Throughout this document, values are a machine-learned model's estimates of what the named functional would produce, not calculations or measurements. Some random noise has been added.

The short answer is that the ML-predicted HSE06 defect-pair binding energy (all species neutral, positive for attraction) for a defect pair in Ge with one Ba atom in place of a host Ge atom next to Ga at a site normally held by Ge is 0.4 eV.
ML-predicted HSE06 cumulative binding energy for a monovacancy with one Bi and three As substituted in its first shell in Ge (remark: all defects neutral): about 6.46 eV.
What does ML-predicted HSE06 give for the incremental binding energy (separate cluster and interstitial minus the combined complex, all neutral) of interstitial Ag held at the vacancy-dopant cluster B4V in germanium? 3.3 eV.
With ML-predicted HSE06, the binding energy for the 1NN complex of In substituting for Ge with the Cr-on-Ge substitution in Ge (remark: all defects neutral) is 0.0 eV.
The ML-predicted HSE06 data give the total cluster binding energy for a vacant site bordered by one Ga and two Sn in substitutional positions in Ge (Fd-3m) (remark: all defects neutral) as 2.2 eV.
Using ML-predicted HSE06, we find that the attachment energy (one extra neutral interstitial joining a neutral cluster, positive if bound) for the defect in silicon made by adding W at an interstitial site to a vacancy decorated with one N on adjacent substitutional sites is 3.23 eV.
Estimated interstitial detachment energy (cost of moving the added interstitial far from the cluster, all species neutral) for the defect in Si (Fd-3m) made by adding an interstitial Au atom to a complex of one vacancy and one Al on adjoining lattice sites (ML-predicted HSE06): about 4.7 eV.
Based on ML-predicted HSE06, the defect-pair binding energy (all species neutral, positive for attraction) for substitutional Re on the Si site paired with one Zn atom in place of a host Si atom at nearest-neighbour distance in SiGe, ordered as zinc blende (the real alloy is random) is estimated at 1.0 eV.
